Machine-learning estimates (not calculations):

At the ML-r2SCAN+rVV10 level, amorphous Ge36In33As31 oxide (remark: a learned potential made the glass) shows a volumetric mass density of 5.05 g cm⁻³.
According to ML-r2SCAN+rVV10 with HSE06 band edges, Ba3SiO5(112) (I4/mcm) on Ba5Nb4O15(0001) (P-3m1) has a valence band offset of Ba3SiO5 with respect to Ba5Nb4O15 of 1.81 eV.
According to ML-r2SCAN+rVV10, Cs2ThAt6 (#225) has an incompressibility of 12.5 GPa.
At the ML-r2SCAN+U level, Sr4ZnCo5F15 (#12) shows a formation energy from the elements of -2.92 eV atom⁻¹.
According to ML-r2SCAN+rVV10 with HSE06 band edges, Pm-3m BaZrO3(110) on P63/mmc WSe2(0001) has a valence band offset of BaZrO3 with respect to WSe2 of -1.99 eV.
According to ML-r2SCAN+rVV10, bilayer WSe2 (group 160) (remark: this method failed a lab check) has an energy per unit area required to separate the layers of 0.350 J m⁻².
At the ML-r2SCAN+rVV10 level, Al3Sc(111) on HfSiO4(101) (zircon structure) (remark: this method failed a lab check) shows a reversible work per unit area to separate the interface into two free surfaces of 1.30 J m⁻².
At the ML-r2SCAN+rVV10 level, NbOI (#166) shows a hole effective mass of 2.09 m_e.